Estimates from a network trained on simulations for known or invented materials (not simulated directly)

We ran ML-r2SCAN meta-GGA on Zr₁₀MnCr₂Tc₂Sb₅ [#166] and found that its predicted bandgap is 0.00 eV.
When Sn2RhZn [P4/mmm] is calculated with ML-r2SCAN meta-GGA, the predicted bandgap is 0.00 eV.
We ran ML-r2SCAN meta-GGA on PrNi9Si3 [C2/m] (remark: 4f levels left out) and found that its predicted bandgap is 0.00 eV.
We ran ML-r2SCAN+rVV10 on the uranium gallium telluride UGaTe [#216] and found that its predicted bandgap is 0.00 eV.
We ran ML-r2SCAN meta-GGA on CrIrO3F [C2/m] and found that its predicted bandgap is 0.32 eV.
We ran ML-r2SCAN+rVV10 on KTlHg2Cl6 [C2/c] and found that its predicted bandgap is 2.96 eV.
When LuPr₂TaPbC₃ [#166] is calculated with ML-r2SCAN meta-GGA (remark: 4f levels left out), the predicted bandgap is 0.00 eV.
We ran ML-r2SCAN+U on the strontium calcium copper oxide SrCaCu₂O₄ [#17] and found that its predicted bandgap is 1.14 eV.
We ran ML-r2SCAN+rVV10 on the cesium protactinium yttrium selenide Cs₃PaY₂Se₆ [#12] and found that its predicted bandgap is 0.00 eV.
When the strontium cadmium magnesium antimonide SrCdMgSb₂ [#156] is calculated with ML-r2SCAN meta-GGA, the predicted bandgap is 0.88 eV.
When the hafnium indium nitride Hf₃InN [#63] is calculated with ML-DFT (PBEsol), the predicted bandgap is 0.00 eV.
When CsK₄Rb₃In₈Sb₃₂ [#5] is calculated with ML-r2SCAN+rVV10, the predicted bandgap is 0.79 eV.
We ran ML-r2SCAN meta-GGA on NaAgSiF₆ [#62] and found that its predicted bandgap is 3.76 eV.
We ran ML-r2SCAN meta-GGA on intermetallic AlCrTl [#51] and found that its predicted bandgap is 0.00 eV.
We ran ML-r2SCAN meta-GGA on Y8GeAs3Si4 [R-3m] and found that its predicted bandgap is 0.00 eV.
When Ba₂PBr [#166] is calculated with ML-r2SCAN+rVV10, the predicted bandgap is 1.42 eV.